## HfFeNNi (P-62m, no. 189)
ML-r2SCAN results
K0: 199 GPa

## Y8Sn3SbTe4 (R-3m, no. 166)
ML-r2SCAN+rVV10 results
K0: 61 GPa

## ZrGaAlGe (P-3m1, no. 164)
ML-r2SCAN results
K0: 98 GPa

## CsYZnO3 (Cmcm, no. 63)
ML-r2SCAN results
K0: 62 GPa

## AcCrO3 (Pnma, no. 62)
ML-r2SCAN+U+rVV10 results
K0: 186 GPa

## Rh2N (C2/m, no. 12)
ML-r2SCAN+rVV10 results
K0: 283 GPa

## YAuPb2 (Cmcm, no. 63)
ML-r2SCAN results
K0: 66 GPa

## RhPdGaIn (Pmmm, no. 47)
ML-r2SCAN results
K0: 163 GPa